Surrogate-model predictions for materials that may not exist (not first-principles results).

the cubic magnesium sulfide (100)/spinel zinc chromite (100) interface was studied in ML-r2SCAN+rVV10, where its interface dipole equals -1.2 eV. the cation-ordered rock-salt lithium orthoniobate (100)/orthorhombic antimony selenide (100) interface was studied in ML-r2SCAN+rVV10, where its interface dipole equals 0.0 eV. the fluorite thorium dioxide (110)/pyrochlore calcium pyroniobate (110) interface was studied in ML-r2SCAN+rVV10, where its interface dipole equals -1.0 eV. Ia-3 Sc2O3(100) on Pca21 HfO2(100) was studied in ML-r2SCAN+rVV10, where its interface dipole equals -1.2 eV. Within ML-r2SCAN+rVV10, the titanium disilicide (021) [Cmcm]/rhombohedral SrZrN2(10-14) interface is found to have an interface dipole of 2.7 eV. the monoclinic yttrium orthosilicate (20-1)/eulytite-type bismuth germanate (110) interface was studied in ML-r2SCAN+rVV10, where its interface dipole equals -0.4 eV. Within ML-r2SCAN+rVV10, the fcc aluminum(111)/tetragonal tristrontium silicate (110) interface is found to have an interface dipole of 2.6 eV. Within ML-r2SCAN+rVV10, the Ruddlesden-Popper Ba2ZrS4(110)/silica(101) [I-42d] interface is found to have an interface dipole of -2.8 eV. the rhombohedral gallium fluoride (0001)/rock-salt potassium iodide (100) interface was studied in ML-r2SCAN+rVV10, where its interface dipole equals 2.4 eV. Within ML-r2SCAN+rVV10, the half-Heusler niobium iron antimonide (110)/α-Nd2S3(101) interface is found to have an interface dipole of 0.4 eV. the trigonal tin disulfide (0001)/cubic calcium sulfide (100) interface, fit 2 was studied in ML-r2SCAN+rVV10, where its interface dipole equals 0.3 eV. Within ML-r2SCAN+rVV10, the tetragonal cadmium germanium arsenide (110)/monoclinic niobium pentoxide (111) interface is found to have an interface dipole of 0.0 eV. the cubic lithium bromide (100)/double perovskite tricalcium tungstate (10-1) interface was studied in ML-r2SCAN+rVV10, where its interface dipole equals 0.4 eV. Within ML-r2SCAN+rVV10, the monoclinic Ni3Sn4(001)/tetragonal lead tetrafluoride (001) interface is found to have an interface dipole of -4.0 eV. F-43m AlP(110) on Cmcm Sr2Ta2O7(010), fit 2 was studied in ML-r2SCAN+rVV10, where its interface dipole equals 2.0 eV. Within ML-r2SCAN+rVV10, the rhombohedral barium hexafluorotitanate (01-12)/cubic strontium telluride (100) interface is found to have an interface dipole of -0.1 eV.